# A fitted model's guesses for materials that may not exist

Task: estimate the ML-r2SCAN, quasi-harmonic to first order result for Ni2PdCd in #22.
Answer: direction-averaged linear expansion coefficient α_L(300 K) computed with the r2SCAN functional 14.8 ppm/°C

Q: What does ML-r2SCAN with HSE06 band edges give for the point defect Pd_i in silicon(IV) oxide (SiO2) in #15 (optimal growth conditions for forming the defect) (remark: further charges may be stable)?
A: The defect formation energy E^f for a mid-gap Fermi level is 3.82 eV.

Q: What does ML-r2SCAN give for the Sb11Tc7O52(10-11) surface in #143?
A: The surface energy γ is 0.60 J/m^2.

Task: estimate the ML-r2SCAN+rVV10 result for Ti0.6P0.32Sn0.08O2.16 glass (remark: a learned potential made the glass).
Answer: mass per unit volume 3.51 g/cm3

Q: What does ML-r2SCAN give for Sc3Ta3Cd4Sb4O26 in Pnc2?
A: The estimated bandgap is 2.98 eV.

Task: estimate the ML-PBEsol with spin–orbit coupling result for BiPtSe in #198.
Answer: intrinsic resistivity at 300 K 54 μΩ-cm

Task: estimate the ML-r2SCAN+rVV10 with HSE06 band edges result for a tetragonal WSi2 (001)/tetragonal SrO2 (001) stack (remark: this method failed a lab check).
Answer: E_c − E_F at the interface 3.29 eV

Task: estimate the ML-r2SCAN+U result for BiCrWO6 in #4.
Answer: incompressibility 127 GPa